ML estimates

the ZnS0.625Se0.125Te0.25/GaAs0.5625Sb0.4375 heterojunction, pseudomorphic on AlAs0.875Sb0.125(001) was studied in ML-HSE06+SOC (remark: this method failed a lab check), where its valence band offset (ZnS0.625Se0.125Te0.25 relative to GaAs0.5625Sb0.4375) equals -1.1 eV. The Pm_Ca defect in Al2CaBa2P4 (space group #12) was studied in ML-r2SCAN+rVV10 with HSE06 band edges (remark: further charges may be stable; 4f levels left out), where its transition level ε(+1/0) measured from the VBM equals 1.0 eV. Within ML-DFT (r2SCAN), Al and Te on each other's sites in LaAlTe (space group I41md) (charge: 0) is found to have a defect formation energy E_form of a closely spaced antisite pair of 1.5 eV. Si0.84La0.16O0.23N1.13 glass was studied in ML-DFT (r2SCAN) (remark: a learned potential made the glass), where its ε_s equals 12.